Output of a DFT surrogate

* amorphous La44Ta28Zr28 oxide: ML-r2SCAN+rVV10 (remark: a learned potential made the glass) formation energy -3.57 eV/atom
* melt-quenched amorphous Si–Al–O–N (21.8 at.% Si, 18.5 at.% Al, 36.4 at.% O and 23.3 at.% N): ML-r2SCAN+rVV10 (remark: a learned potential made the glass) formation energy -2.26 eV/atom